Estimates, from a fitted model

Each compound, then its ML-estimated volume modulus [GPa]
YIn0.7B0.3O3: 156
Cs0.1Ba0.9F2: 52
PrNiGe: 99
KYH4: 28.2
K5NiO6: 38.5
FeBrO: 32.6
La8Se (space group P-62m): 32.6
Bi2S0.5Te2.5: 37.4